Learned estimates of DFT results (not calculations):

At the ML-r²SCAN level, CdGa2SiP4 in I-42m shows an optical dielectric constant calculated with r2SCAN of 9.6. According to ML-r²SCAN, NaBa4B3N6 in Im-3m, No. 229 has an ε_inf of 4.10. At the ML-r²SCAN level, Er2Mg12Zr2S19 in P21/m shows an ε_inf of 5.90. According to ML-r2SCAN+rVV10 and PBEsol+U, Cd2Bi2SeS3Br2 in Amm2 has an ε_inf of 8.6. At the ML-HSE06, on the structure from r2SCAN level, SrTiTeRuO8 in P-1, No. 2 shows an ε_inf of 4.21. According to ML-r2SCAN and r2SCAN+rVV10, KCaBr2Cl in Cmcm has an ε_inf of 2.79. At the ML-r²SCAN level, SrAlSiN3 in P21, No. 4 shows an optical dielectric constant calculated with r2SCAN of 4.52. At the ML-HSE level, Cu2B2O5 in P42/n, No. 86 shows an ε_inf of 3.34.